These calculated values have been blurred a little, so none is exact

F at an interstitial site as a nearest neighbour of the Be_Ga substitutional defect in wurtzite GaN (P63mc) was studied in approximate HSE06 (remark: Be_Ga–F_i(+1) can rearrange into a lower defect; Be_Ga–F_i can rearrange into a lower defect; F_i can rearrange into a lower defect), where its binding energy for Be_Ga(0) + F_i(+1) → Be_Ga–F_i(+1) equals 1.64 eV.
The nearest-neighbour configuration of the C_O substitutional defect and C substituting for O in HfO2 (Pca21) was studied in approximate HSE06 (remark: a level of C_O–C_O may be missing), where its neutral complex dissociation energy equals 5.09 eV.